Source of all values: a machine-learned model estimating the named method's output, not calculations or measurements. Some random noise has been added.

For a defect pair of a platinum interstitial defect and the oxygen vacancy (Pt_i–V_O) in tetragonal germania, the surrogate HSE binding energy for neutral pair from neutral constituents (positive means attraction) is 4.25 eV.
The short answer is that the surrogate HSE E$_b$ for neutral defects (positive if bound) for the (Li$_{i}$–Ta$_{i}$) defect complex in beta-Ga$_2$O$_3$ is 0.0 eV.
Next is the Br–Br complex (Br_O–Br_O) in B4 ZnO, where surrogate HSE puts the binding energy E_b for neutral defects (positive means attraction) at about -0.6 eV.
In the surrogate HSE description of a titanium atom occupying an aluminum lattice site paired with the zinc interstitial in alpha-Al<sub>2</sub>O<sub>3</sub> (R-3c, rhombohedral), the binding energy (positive if they attract) (between neutral defects) is about 0.17 eV.
